Estimates for ideal, clean interfaces

Within ML-estimated r2SCAN+rVV10, Fd-3m Ge(111) on Pm-3m CsBr(110) is found to have a work of separation of 0.4 J/m².

Within ML-estimated r2SCAN+rVV10, cubic LuMg(110) on cubic Ir(100) is found to have a work of separation of 5.4 J/m².